Rough figures, taken from calculations and perturbed at random

compound & symmetry & system & theory & remark & result \\
\hline
alpha-quartz SiO2 & P3221 & As on Si's site next to N on O's site & approximate DFT-HSE06 & - & binding energy for As$_{Si}^{+1}$ + N$_{O}^{-1}$ → (As$_{Si}$–N$_{O}$)$^{0}$ (positive means attraction) 2.44 eV \\
cubic BAs & F-43m & Si on B's site next to Si on B's site & approximate DFT-HSE06 & - & binding energy for Si$_{B}^{+1}$ + Si$_{B}^{+1}$ + e⁻ → (Si$_{B}$–Si$_{B}$)$^{+1}$ (positive means attraction) -0.02 eV \\
monoclinic HfO2 & P21/c & Lu on Hf's site next to Mg on Hf's site & approximate DFT-HSE06 & the host may rearrange around Lu_Hf–Mg_Hf(-1) & (-3/-1) level relative to the valence band maximum 1.78 eV \\
zinc blende gallium phosphide & - & Te$_{P}$-H$_{i}$ pair & approximate DFT-HSE06 & Te_P–H_i(+2) is lower with its parts further apart & binding energy for Te$_{P}^{+1}$ + H$_{i}^{+1}$ → (Te$_{P}$–H$_{i}$)$^{+2}$ (positive means attraction) -0.61 eV \\
diamond-cubic silicon & Fd$\bar{3}$m & diffusion of interstitial Sb, +1 charge state & approximate DFT-r2SCAN & In r2SCAN a form with the displaced host atom further from the guest, or the host further rearranged, lies up to 0.3 eV below the lowest compact form & 3D migration barrier 1.15 eV \\
cubic yttrium oxide & Ia$\bar{3}$ & Ca$_{Y}$-Ge$_{Y}$ pair & approximate DFT-HSE06 & the host may rearrange around Ca_Y(+1) & binding energy for Ca$_{Y}^{+1}$ + Ge$_{Y}^{+1}$ → (Ca$_{Y}$–Ge$_{Y}$)$^{+2}$ (positive means attraction) 0.98 eV \\
HfSiO4 & I41/amd & F on O's site next to Ti on Hf's site & approximate DFT-HSE06 & - & (0/+1) level relative to the valence band maximum 3.69 eV \\
hexagonal germanium dioxide & - & F$_{O}$-N$_{O}$ pair & approximate DFT-HSE06 & F_O–N_O(0) has rearranged away from the named sites & binding energy for F$_{O}^{+1}$ + N$_{O}^{-1}$ → (F$_{O}$–N$_{O}$)$^{0}$ (positive means attraction) 2.75 eV \\